Machine-learning estimates, not calculations

B2 LiTl(100) deposited on trigonal La2O3(0001) was studied in surrogate r2SCAN+rVV10 (remark: this method failed a lab check: work of separation), where its interfacial work of separation equals 1.06 J/m2. cubic Laves phase LuIr2(100) deposited on cubic Cs2TeBr6(100) was studied in surrogate r2SCAN+rVV10 (remark: this method failed a lab check: work of separation), where its interfacial work of separation equals 0.6 J/m2. Within surrogate r2SCAN+rVV10, Os(0001) on La2SiO5(100) (X1 oxyorthosilicate structure) (remark: this method failed a lab check: a work of adhesion's change between two substrates) is found to have an interfacial work of separation of 1 J/m2. Pt(111) on TiSi(110) (FeB structure) was studied in surrogate r2SCAN+rVV10 (remark: this method has passed no lab check, and failed one on pairs that react), where its interfacial work of separation equals 4.27 J/m2. cubic Fe(100) deposited on tetragonal Ba3In2O6(001) was studied in surrogate r2SCAN+rVV10 (remark: this method failed a lab check: work of separation), where its interfacial work of separation equals 0.84 J/m2. cubic ScAl3(110) deposited on hexagonal WSe2(0001) was studied in surrogate r2SCAN+rVV10 (remark: this method failed a lab check: work of separation), where its interfacial work of separation equals 0.64 J/m2. Within surrogate r2SCAN+rVV10, tetragonal SrGa4(103) deposited on hexagonal Ru(0001) is found to have an interfacial work of separation of 2.95 J/m2. Within surrogate r2SCAN+rVV10, TiAl(101) on Si3N4(0001) (β-silicon nitride structure) (remark: this method failed its lab check) is found to have an interfacial work of separation of 2.93 J/m2. Within surrogate r2SCAN+rVV10, Fm-3m Fe3Si(100) on Fm-3m Pt(100) is found to have an interfacial work of separation of 6.47 J/m2. Within surrogate r2SCAN+rVV10, Fm-3m TiN(100) on F-43m CdSe(110) (remark: this method failed a lab check: work of separation) is found to have an interfacial work of separation of 0.62 J/m2. R-3m NaYS2(10-14) on Pm-3m SrTiO3(110) was studied in surrogate r2SCAN+rVV10, where its interfacial work of separation equals 0.88 J/m2. tetragonal MoO2(100) deposited on orthorhombic BiVO4(010) was studied in surrogate r2SCAN+rVV10 (remark: this method failed a lab check: work of separation), where its interfacial work of separation equals 1.06 J/m2. Within surrogate r2SCAN+rVV10, rhombohedral Ba2NF(10-14) deposited on monoclinic ZnAs2(100) is found to have an interfacial work of separation of 1.05 J/m2. hexagonal WC(10-11) deposited on orthorhombic NiSi(011) was studied in surrogate r2SCAN+rVV10, where its interfacial work of separation equals 3.73 J/m2. Within surrogate r2SCAN+rVV10, tetragonal NbRu(101) deposited on Mn5Si3-type Ti5Si3(10-11) is found to have an interfacial work of separation of 4.27 J/m2. Within surrogate r2SCAN+rVV10, cubic Ca3SnO(100) deposited on β-Li3Sb(100) is found to have an interfacial work of separation of 1.62 J/m2.